Surrogate-model predictions for known or invented materials

| formula | symmetry | case | functional | monoisotopic lattice thermal conductivity [W/m-K] |
|---|---|---|---|---|
| CoFeCrO4 | P321, trigonal | at 300 K | ML-r2SCAN+U | 18.6 |
| LaCuSe4 | P2_1/m, monoclinic | at 300 K | ML-r²SCAN | 1.32 |